{"compound": "HfNa2BaSiO6", "space_group": "P1", "method": "ML-r²SCAN", "remark": "without LO-TO splitting", "highest phonon wavenumber at q = 0 (without LO–TO splitting) [cm^-1]": 979}
{"compound": "TiZr5Sn6Ca12O36", "space_group": "P-3m1", "method": "ML-r²SCAN", "remark": "without LO-TO splitting", "highest phonon wavenumber at q = 0 (without LO–TO splitting) [cm^-1]": 800}
{"compound": "MgFeGaO4", "space_group": "P4122", "method": "ML-r²SCAN+U", "remark": "without LO-TO splitting", "highest phonon wavenumber at q = 0 (without LO–TO splitting) [cm^-1]": 709}
{"compound": "V8SrO14", "space_group": "Cc", "method": "ML-r²SCAN", "remark": "without LO-TO splitting", "highest phonon wavenumber at q = 0 (without LO–TO splitting) [cm^-1]": 712}
{"compound": "Ti3MnMgO8", "space_group": "R3m", "method": "ML-r²SCAN+U+rVV10", "remark": "without LO-TO splitting", "highest phonon wavenumber at q = 0 (without LO–TO splitting) [cm^-1]": 759}
{"compound": "TaRu3Ca2Ba6O18", "space_group": "Cm", "method": "ML-r²SCAN", "remark": "without LO-TO splitting", "highest phonon wavenumber at q = 0 (without LO–TO splitting) [cm^-1]": 810}
{"compound": "CaCsPO4", "space_group": "P21/m", "method": "ML-r²SCAN", "remark": "without LO-TO splitting", "highest phonon wavenumber at q = 0 (without LO–TO splitting) [cm^-1]": 1079}
{"compound": "In3Ru2P", "space_group": "Pm", "method": "ML-r²SCAN", "remark": "without LO-TO splitting", "highest phonon wavenumber at q = 0 (without LO–TO splitting) [cm^-1]": 377}
{"compound": "PtCoAgS4", "space_group": "Imma", "method": "ML-r²SCAN", "remark": "without LO-TO splitting", "highest phonon wavenumber at q = 0 (without LO–TO splitting) [cm^-1]": 400}
{"compound": "InMgBr3", "space_group": "Pnma", "method": "ML-r²SCAN+rVV10", "remark": "without LO-TO splitting", "highest phonon wavenumber at q = 0 (without LO–TO splitting) [cm^-1]": 279}
{"compound": "C17H14Cl2O4", "space_group": "P-1", "method": "ML-r²SCAN+rVV10", "remark": "without LO-TO splitting", "highest phonon wavenumber at q = 0 (without LO–TO splitting) [cm^-1]": 3145}
{"compound": "Na3MgNp3BeCu3Te11", "space_group": "P312", "method": "ML-r²SCAN+rVV10", "remark": "without LO-TO splitting", "highest phonon wavenumber at q = 0 (without LO–TO splitting) [cm^-1]": 337}
{"compound": "Ge3WN6", "space_group": "P3m1", "method": "ML-r²SCAN", "remark": "without LO-TO splitting", "highest phonon wavenumber at q = 0 (without LO–TO splitting) [cm^-1]": 975}
{"compound": "C6H6N4O", "space_group": "P21/c", "method": "ML-r²SCANh", "remark": "without LO-TO splitting", "highest phonon wavenumber at q = 0 (without LO–TO splitting) [cm^-1]": 3354}
{"compound": "WInO4", "space_group": "P2/c", "method": "ML-r²SCAN", "remark": "without LO-TO splitting", "highest phonon wavenumber at q = 0 (without LO–TO splitting) [cm^-1]": 841}
{"compound": "Ca2SiO5", "space_group": "Imm2", "method": "ML-r²SCAN", "remark": "without LO-TO splitting", "highest phonon wavenumber at q = 0 (without LO–TO splitting) [cm^-1]": 1101}